Formula; Symmetry; Theory; Remark; Estimated energy band gap [eV]
NiSi4B28As30; Cm, #8; ML-HSE06 hybrid DFT; -; 1.0
CsNb(PO4)2; P-3, #147; ML-HSE06 hybrid DFT; -; 4.5
Sr3Gd4O9; R-3, #148; ML-HSE06 hybrid DFT; -; 4.9
Rb3Sm7Te12; Pmn21, #31; ML-HSEsol; 4f levels left out; 1.3
Sc3Se; Pnma, #62; ML-HSE06 hybrid DFT; -; 0.0
KReTe4; P213; ML-PBE0; -; 1.8
Sc6SbAs2La3; C2/m, #12; ML-HSE06 hybrid DFT; -; 0.0
NaBr·2H2O; P21/c, #14; ML-HSE06 hybrid DFT; -; 5.8
CsAmCu7Se3S6; R3m, #160; ML-HSE06 hybrid DFT; -; 0.0
Y8CuSi7O28; Pnma; ML-HSE06 hybrid DFT; -; 1.8
Ba6La2Zn3GaSb8; P-43m; ML-HSE06 hybrid DFT; -; 0.0
AuSbSe2; R-3m, #166; ML-GW (G0W0 from r²SCAN); -; 0.8
Th3P4-type La3S4; -; ML-HSE06 hybrid DFT; -; 0.0
C14H6Br4F4I2N6; P-1, #2; ML-HSE06 hybrid DFT; -; 3.3
ZrLiBi2; P4/nmm, #129; ML-HSE06 hybrid DFT; -; 0.0
Li2Ru5O12; Cc, #9; ML-HSE06 hybrid DFT; -; 1.0
Ca3Fe(AlO3)3; R-3; ML-HSE06 hybrid DFT; -; 4.0
Cd3(AsO4)2 (cadmium arsenate); P21/c, #14; ML-HSE06 hybrid DFT; -; 3.5
Na2PbO2 (sodium plumbite); Pbcn, #60; ML-HSE06 hybrid DFT; -; 3.3
MgMoF6; Pmn21, #31; ML-HSE06 hybrid DFT; -; 2.3
CaMg2F6; Pbcn, #60; ML-HSE06 hybrid DFT; -; 9.5
K6RbLaCd6F22; R3, #146; ML-HSE06 hybrid DFT; -; 5.8
Re3HSe4; P-1, #2; ML-G0W0 with spin-orbit coupling; -; 1.7
Rb2PdSnTe4; I4/mcm, #140; ML-HSE06 hybrid DFT; -; 1.4
Ge3Bi2Pd6Se2S9; Cmm2; ML-HSE06 hybrid DFT; -; 1.0
SrAlAg6F10; R-3m; ML-HSE06 hybrid DFT; -; 0.0
Ba2Pb(TeO3)3; P3, #143; ML-HSE06 hybrid DFT; -; 3.5
Ag2Be2SnS5; P2/m, #10; ML-HSE06 hybrid DFT; -; 1.0
Nd3YMg2O8; Pbam, #55; ML-HSE06 hybrid DFT; 4f levels left out; 4.6
ordered Sn0.5Ge0.5Te2S2As2; Cc, #9; ML-HSE06 hybrid DFT; -; 1.0
Ra2O3; P3121, #152; ML-GW (G0W0 from HSE06); -; 4.8
SrMg2SiTe4; I-42m; ML-DD-r²SCANH with spin-orbit coupling; -; 1.6